Approximate values from a learned model for possibly hypothetical materials

Al-site Mg (Mg_Al) in ordered Ga0.5Al0.5F3 [R-3, rhombohedral] was studied in ML-HSE (remark: further charges may be stable), where its trap level E_t − E_v (0/-1) equals 1.49 eV.
Within ML-r²SCAN with HSE06 band edges, Li on Zn's site in LaZnPO [P4/nmm] (remark: further charges may be stable) is found to have a trap level E_t − E_v (0/-1) of 0.00 eV.
P on Se's site in CdZn4Se5 [I-4] was studied in ML-r²SCAN with HSE06 band edges (remark: further charges may be stable), where its trap level E_t − E_v (0/-1) equals 0.47 eV.
An O vacancy (V_O) in BeSnSiO5 [P21/m, monoclinic] was studied in ML-r²SCAN with HSE06 band edges (remark: further charges may be stable), where its trap level E_t − E_v (0/-1) equals 4.70 eV.
Within ML-HSE, a Mo vacancy (V_Mo) in Cu2ZnMoTe4 [Pmn21, orthorhombic] (remark: further charges may be stable) is found to have a trap level E_t − E_v (0/-1) of 0.35 eV.
S-site N (N_S) in Pd2CdSiS4 [Pccm, orthorhombic] was studied in ML-HSE (remark: further charges may be stable), where its trap level E_t − E_v (0/-1) equals 0.45 eV.
Within ML-HSE, Hg on the S site (Hg_S) in Mg2HgS3 [Cc, monoclinic] (remark: further charges may be stable) is found to have a trap level E_t − E_v (0/-1) of 2.85 eV.
Within ML-r²SCAN with HSE06 band edges, O-site Br (Br_O) in HfO2 [Pnma, orthorhombic] (remark: further charges may be stable) is found to have a trap level E_t − E_v (0/-1) of 4.95 eV.
Within ML-HSE, Sb on the In site (Sb_In) in InSb [F-43m, cubic] (remark: further charges may be stable) is found to have a trap level E_t − E_v (0/-1) of 0.79 eV.
Within ML-HSE, Sn-site Zn (Zn_Sn) in SnS2 [R-3m, rhombohedral] (remark: further charges may be stable) is found to have a trap level E_t − E_v (0/-1) of 1.15 eV.
Br on Se's site in Zn2SeS [P3m1] was studied in ML-r²SCAN with HSE06 band edges (remark: further charges may be stable), where its trap level E_t − E_v (0/-1) equals 2.78 eV.
Within ML-HSE, Ba-site K (K_Ba) in Ba2MgAs2 [Cmc21, orthorhombic] (remark: further charges may be stable) is found to have a trap level E_t − E_v (0/-1) of 0.02 eV.
Within ML-r²SCAN+rVV10 with HSE06 band edges, As-site C (C_As) in InAs [F-43m, cubic] (remark: further charges may be stable) is found to have a trap level E_t − E_v (0/-1) of 0.02 eV.
The N self-interstitial (N_i) in Sc3Zn3N5 [Amm2, orthorhombic] was studied in ML-DD-RSH-CAM (remark: further charges may be stable), where its trap level E_t − E_v (0/-1) equals 1.30 eV.
The Si self-interstitial (Si_i) in NaSi [P42/nmc, tetragonal] was studied in ML-r²SCAN with HSE06 band edges (remark: further charges may be stable), where its trap level E_t − E_v (0/-1) equals 1.22 eV.
Within ML-r²SCAN+rVV10 with HSE06 band edges, a Ga vacancy (V_Ga) in Ga2TeS2 [R3m, rhombohedral] (remark: further charges may be stable) is found to have a trap level E_t − E_v (0/-1) of 0.65 eV.